# A fitted model's guesses for possibly hypothetical materials

tetragonal Pr$_{2}$Mn$_{7}$Ni$_{11}$Rh$_{2}$(101) slab (space group P$\bar{4}$2m) | ML-r2SCAN | surface energy σ 1.81 J/m²
orthorhombic Mg$_{2}$ScAl$_{2}$Ir$_{2}$ (space group Pmmm) | ML-r2SCAN | G-modulus 53 GPa
Cd$_{x}$Mg$_{1-x}$Te (x = 0.8125)/Zn$_{0.1875}$Cd$_{0.4375}$Mg$_{0.375}$Te heterojunction (substrate: CdTe(110)) | ML-HSE06+SOC (remark: this method failed a lab check) | conduction band lineup (Zn$_{0.1875}$Cd$_{0.4375}$Mg$_{0.375}$Te measured from Cd$_{0.8125}$Mg$_{0.1875}$Te) 0.17 eV
orthorhombic BaB$_{5}$O$_{7}$N (space group Pna2$_{1}$) | ML-r2SCAN | average electron effective mass 0.75 m_e
crystalline HfPdC$_{2}$ on top of a-HfO$_{2}$, with 4.5 O/nm² at the interface | ML-r2SCAN (remark: a learned potential made the glass) | rigid work of separation 3.41 J/m²
BiAm3O3 (space group C2/m), neutral Bi vacancy, Bi-rich | ML-r2SCAN | formation energy 1.56 eV
1L Sb$_{2}$Te$_{3}$ supported on RhTe$_{2}$ | ML-r²SCAN+rVV10 | unrelaxed W$_{sep}$ 0.35 J/m²
WNb2 (space group P6222), Nb migration by the vacancy mechanism, path: the easiest | ML-r²SCAN on a learned potential's paths | diffusion barrier 0.86 eV